Surrogate-model predictions

ML-estimated HSE06 predicts that Y substituting for Ga next to a vacancy on the Ga site in zinc-blende GaAs (remark: shallow levels aren't counted) has a location of ε(-1/-2) above the valence band edge of 0.53 eV.

estimated HSE06 gives Ag substituting for Ga next to substitutional Fe on the Ga site in monoclinic Ga2O3 a E_B (neutral) of 0.24 eV.

ML-estimated HSE06 gives Be on Si's site next to interstitial Be in β-Si3N4 (P63/m) (remark: shallow levels aren't counted) a ε(0/-2) referenced to the valence band edge of 5.05 eV.

ML-predicted HSE06 predicts that a nearest-neighbor pair of an extra, interstitial K atom and substitutional W on the Hf sublattice in monoclinic HfO2 has a complex binding energy with E_F at the host's own trapped hole's level of -0.19 eV.